According to ML-DFT (r2SCAN), Ba2Mg6Pt3 in P-62m has a −ε_1/ε_2 at 633 nm of 0.8.
According to ML-DFT (r2SCAN), Rh2Pd2Zn3 in C2/m, no. 12 has a −ε_1/ε_2 at 633 nm of 0.4.
According to ML-DFT (r2SCAN), BaRhPtSn2 in P4/nmm, no. 129 has a −ε_1/ε_2 at 633 nm of 0.5.
At the ML-DFT (r2SCAN) level, NbNi4Cu in F-43m, no. 216 shows a −ε_1/ε_2 at 633 nm of 0.3.
According to ML-DFT (r2SCAN), Ti3Nb13 in Amm2, no. 38 has a −ε_1/ε_2 at 633 nm of 0.3.
According to ML-r²SCAN+rVV10, Ni5GeS2 in I4/mmm, no. 139 has a −ε_1/ε_2 at 633 nm of 0.3.
At the ML-DFT (r2SCAN) level, Pr6Ga2OBr in Fm-3m, no. 225 shows a −ε_1/ε_2 at 633 nm of 0.3.
At the ML-DFT (r2SCAN) level, CaAg6Sb6 in Immm, no. 71 shows a −ε_1/ε_2 at 633 nm of 0.2.
According to ML-DFT (r2SCAN), Ag3In2Sn4 in C2/m, no. 12 has a −ε_1/ε_2 at 633 nm of 1.1.
At the ML-DFT (r2SCAN) level, La3YSc6Pt6 in Immm, no. 71 shows a −ε_1/ε_2 at 633 nm of 0.2.
At the ML-DFT (r2SCAN) level, Y2InGa6Cu in I4mm, no. 107 shows a −ε_1/ε_2 at 633 nm of 0.2.
At the ML-DFT (r2SCAN) level, Sc4SiB6W in R-3, no. 148 shows a −ε_1/ε_2 at 633 nm of 0.0.